{"compound": "Ca2ScCo5B2", "space_group": "C2/m, monoclinic", "method": "ML-DFT-r2SCAN", "Drude plasma frequency [eV]": 2.2}
{"compound": "orthorhombic Gd2TiO5", "system": "Gd-on-Ti antisite (Gd_Ti)", "method": "ML-r2SCAN with HSE06 band edges", "remark": "further charges may be stable", "(0/-) charge transition level above the VBM [eV]": 1.2}